# ML estimates (not simulated directly)

With ML-r²SCAN+rVV10, we obtain for the (001) face of calcium zirconium palladium nitride (Ca<sub>7</sub>ZrPd<sub>8</sub>N<sub>8</sub>) in I4/mmm, no. 139 an electron work function of 2.7 eV.

Calculations on the AlSb<sub>0.25</sub>As<sub>0.75</sub>/Mg<sub>0.3125</sub>Hg<sub>0.6875</sub>S interface on MgS<sub>0.3125</sub>Se<sub>0.6875</sub>(001) with ML-HSE06 + SOC (remark: this method failed a lab check) yield a conduction band offset (Hg<sub>0.6875</sub>Mg<sub>0.3125</sub>S relative to AlAs<sub>0.75</sub>Sb<sub>0.25</sub>) of -1.2 eV.

With ML-r²SCAN and HSE06, we obtain for lithium beryllium aluminum telluride (LiBe<sub>2</sub>AlTe<sub>4</sub>) in I-42m, no. 121 an ε<sub>∞</sub> of 6.3.

With ML-r2SCAN, we obtain for glassy As<sub>13</sub>Sb<sub>11</sub>Se<sub>53</sub>Al<sub>23</sub> (remark: a learned potential made the glass) a total dielectric constant (electronic + ionic) of 13.

Calculations on glassy In<sub>48</sub>As<sub>13</sub>Te<sub>32</sub>Se<sub>7</sub> with ML-r²SCAN with HSE06's shift (remark: a learned potential made the glass; this method failed a lab check) yield a predicted band gap energy by the Tauc method of 0.5 eV.

Calculations on Nb(110) on rhenium trioxide-structured ReO<sub>3</sub>(110) with ML-r²SCAN+rVV10 (remark: this method failed a lab check) yield a work of separation W<sub>sep</sub> of 4.0 J m-2.

Calculations on V5Sn4 in P41212 with ML-r²SCAN+rVV10 yield a formation energy from the elements of 0.0 eV per atom.

Calculations on AgSi<sub>2</sub>P<sub>3</sub> in Imm2, no. 44 with ML-r2SCAN yield a room-temperature resistivity of 63 μΩ-cm.

With ML-r2SCAN, we obtain for glassy 91.3TiO<sub>2</sub>-8.7Nb<sub>2</sub>O<sub>5</sub> (mol%) (remark: a learned potential made the glass) a total dielectric constant (electronic + ionic) of 32.

With ML-r2SCAN, we obtain for calcium hafnium tin nitride (Ca<sub>2</sub>HfSnN<sub>4</sub>) in P2/m, no. 10 (temperature: 300) an isotopically pure average lattice thermal conductivity at 300 K (r2SCAN, BTE) of 9 W/(m·K).

With ML-r²SCAN+rVV10, we obtain for a Pd(100) contact to 1L WSSe (S side down) a W<sub>ad</sub> (unrelaxed) of 1.5 J m-2.

Calculations on intermetallic CrCoRh<sub>6</sub> in P4/mmm, no. 123 with ML-r2SCAN yield an unscreened plasma frequency of 5.7 eV.